Machine-learning estimates, not calculations

surrogate r2SCAN+rVV10 gives a cubic Nb₃Te (111)/cubic Cu (100) junction a work per unit area to separate the interface into two free surfaces of 3.2 J/m².
surrogate r2SCAN+rVV10 gives the Au (001)–NiGe (210) interface (remark: this method has passed no lab check, and failed one on pairs that react) a reversible work per unit area to separate the interface into two free surfaces of 2.2 J/m².
surrogate r2SCAN+rVV10 gives Pbam Pb3O4(100) on P-3m1 Li2CeP2(0001) a work per unit area to separate the interface into two free surfaces of 0.7 J/m².
surrogate r2SCAN+rVV10 gives P63/mmc Sr(10-10) on Pnma Ir3Si4(100) a work per unit area to separate the interface into two free surfaces of 2.3 J/m².